Estimated by a model fitted to DFT

[ML-HSE06] silicon, nearest-neighbor pair of a Fe interstitial and a Cu_i interstitial: energy lowering upon pairing, Cu_i(+1) + Fe_i(0) → Cu_i–Fe_i(+1) = 0.31 eV
[ML-estimated HSE06] α-quartz SiO2 (space group P3221), C interstitial as a nearest neighbour of a single B atom replacing Si: binding energy in the neutral charge state = 4.5 eV